Task: estimate the ML-r2SCAN result for FeHf₂Y₄SeS₁₁ (Aea2).
Answer: effective mass (holes) 2.0 m0

Q: What does an ML model of a calculation of effective masses (r2SCAN on HSE06's structure, without spin-orbit coupling) give for SnSi₂O₆ (P222₁)?
A: The average hole effective mass is 8 m0.

Task: estimate the ML-r2SCAN result for Ca2B6O11 (P21/c).
Answer: effective mass (holes) 10 m0

Task: estimate the ML-r2SCAN+rVV10 result for Ba₁₀N₅Cl₄F (R3̄m).
Answer: effective mass (holes) 3 m0

Task: estimate the ML-r2SCAN+U result for CdCaF₄ (I4/mcm).
Answer: effective mass (holes) 6 m0

Q: What does ML-r2SCAN+rVV10 give for ZrAu₂OSe₄ (P2₁/m)?
A: The effective mass (holes) is 0.7 m0.

Q: What does ML-r2SCAN+U give for Cd₄OF₈ (Cc)?
A: The effective mass (holes) is 16 m0.

Q: What does ML-r2SCAN give for RuSb₃₂O₄₇ (P1)?
A: The effective mass (holes) is 21 m0.